# Values estimated by a neural network for known or invented materials (not calculations)

Crystal & Space group & System & Method & Surface formation energy [J m-2] \\
\hline
Sr2Sn8Si & Amm2 & (151) surface & ML-r²SCAN & 0.47 \\
(10-11)-oriented strontium arsenide surface & P-3m1, no. 164 & - & ML-r²SCAN+rVV10 & 0.65 \\
(100)-oriented GePo surface & Fm-3m, no. 225 & - & ML-r²SCAN & 0.23 \\
(11-22)-oriented Fe5Ga surface & P3m1, no. 156 & - & ML-r²SCAN & 2.26 \\
Y2Ag3Zn & Pmm2 & (001) surface & ML-r²SCAN & 1.13 \\
(112)-oriented AgSn2P3 surface & Imm2, no. 44 & - & ML-r²SCAN+rVV10 & 0.76 \\
(-331)-oriented SrMg8Hg3S12 surface & P1, no. 1 & - & ML-r²SCAN & 0.51 \\
(11-22)-oriented NaY3CuAu3Fe4 surface & P63/mmc, no. 194 & - & ML-GGA-PBEsol & 1.30 \\